| Formula | Symmetry | Case | Method | Result |
|---|---|---|---|---|
| Cd3SiAs4 | Pmn21 | - | ML-r2SCAN | volume 25.7 Å³/atom |
| cubic sodium chloride (100) on top of tetragonal tin dioxide (100) | - | - | ML-r2SCAN+rVV10 with HSE06 band edges | conduction offset (film less substrate) 4.23 eV |
| Rb₂NaVS₄ | Fddd, no. 70 | T = 300 K | ML-r2SCAN+rVV10 | tunnelling percent of conductivity 34.9 |
| Sr4OAl | P4/mmm | - | ML-r2SCAN | highest plasma frequency 2.47 eV |
| V₃Ni₄Ge₄ | Immm, no. 71 | - | ML-r2SCAN | rms Fermi velocity 1.77 ×10⁵ m/s |
| KAs | P212121 | - | ML-r2SCAN | hole polaron mass 1.88 m_e |
| Tm₁₅S₂₂ | C2/m, no. 12 | - | ML-r2SCAN | reflectance (dip in reflectance) 16.1 % |
| ZrTiIrRh₄Au | P4̄3m, no. 215 | - | ML-r2SCAN | interband ε2 (1 eV) 48.5 |